Compound, Space group, Case, Functional, Remark, Result
Hf2Pt3Cu, P4mm, (001) surface, ML-r2SCAN, -, surface energy 2.02 J/m²
"a-ZrO₂–largely disordered CdZr interface, with 7 O/nm² at the interface", -, -, ML-r2SCAN, a learned potential made the glass, unrelaxed work of separation 3.79 J/m²
La₄CoSn₈, Pmm2, -, ML-r²SCAN+rVV10, -, bulk modulus 60 GPa
NiH₄Rh, Fm3̄m, -, ML-r2SCAN, -, shear modulus 44.5 GPa
Pt2AuSn4, R-3m, -, ML-r2SCAN, -, bulk modulus 106 GPa
amorphous Pb46Se38Te16, -, -, ML-r2SCAN, a learned potential made the glass, static dielectric constant 30.9
CoFe₅(BO₃)₆, P1̄, (1 0 1̄)-oriented surface, an ML model of the study of adsorption in HSE06+D4 (starting from r²SCAN's structures), -, adsorption energy of H2O by HSE06+D4 -1.18 eV
Y2O2Te, I4/mmm, (118) surface, ML-r2SCAN, -, surface energy 0.85 J/m²